Task: estimate the ML-r²SCAN+rVV10 result for BrInCl (P-3m1).
Answer: energy of formation -1.1 eV per atom